Neural-network predictions (not first-principles results)

NdCu3Ga2 (Pmmm), (101) surface by ML-DFT (r2SCAN) → work function Φ 3.94 eV
Ca2 Ge1 Te3 (Immm) by ML-DFT (r2SCAN) (remark: without LO-TO splitting) → highest phonon wavenumber at q = 0 (without LO–TO splitting) 188 cm^-1
K2 S4 W1 (P21/m) by ML-hybrid DFT (HSE06) → predicted E_gap 2.78 eV
GaAs(001)/NbN interface by ML-r2SCAN with HSE06 band edges (remark: this method failed a lab check) → n-type Schottky barrier 0.79 eV
H-terminated diamond(110)/TiRu interface by ML-r2SCAN with HSE06 band edges (remark: this method failed a lab check) → n-type Schottky barrier 4.78 eV
K2TiGeI4Cl4 (P-3) by ML-r2SCAN+rVV10, averaged at 300 K → average effective mass of holes 1.18 m0
Cl6 Ge1 K1 Rb1 (F-43m) by ML-r2SCAN+rVV10 → compression modulus 18.5 GPa
Ag2 Mg3 P4 Zn2(10-13) (P-3m1) by an ML model of the study of adsorption in HSE06+D4 (starting from r2SCAN+rVV10's structures) → HSE06-D4 Ead of S -0.86 eV
melt-quenched amorphous S-Se-Te-Ge (30 at.% Se, 21 at.% Te and 18 at.% Ge, balance S) by ML-r2SCAN+rVV10 (remark: a learned potential made the glass) → formation energy -0.11 eV per atom
As2 Cd1 K2 Mg1(001) (P-4m2) by ML-r2SCAN+rVV10 → surface energy γ 0.29 J/m²
Al1 Cu2 In1 Se4 (I-4) by ML-DFT (r2SCAN) → rigidity modulus 26.5 GPa
Sr3NiTaO6 (R-3c), neutral Ni vacancy, Ni-rich by ML-r2SCAN+U → E_f -0.64 eV